Machine-learning estimates, not calculations

At the ML-estimated r²SCAN+rVV10 level, hexagonal AuSn(101̄1) on top of hexagonal BaAgSb(0001) (remark: this method failed a lab check: work of separation) shows a work of separation per unit area of 1.09 J/m^2.